Estimates for ideal, clean interfaces

Pm-3m YPd3(100) on Fm-3m NaBr(100) by ML-r2SCAN+rVV10 (remark: this method failed a lab check: work of separation) → separation work 0.91 J/m2